the ordered Mg0.5Zn0.5O(102) surface in I-42d was studied in ML-r²SCAN, where its E − E_VBM of occupied surface states equals 0.27 eV.
the Cs3Bi2ClF8(100) surface in Fm-3m was studied in ML-r²SCAN, where its E − E_VBM of occupied surface states equals 0.13 eV.
the MnGeF6(10-14) surface in R-3 was studied in ML-r2SCAN+U, where its E − E_VBM of occupied surface states equals 0.18 eV.
Within ML-r²SCAN, the (103) surface of Rb2La2Ti3O10 in I4/mmm is found to have an E − E_VBM of occupied surface states of 0.41 eV.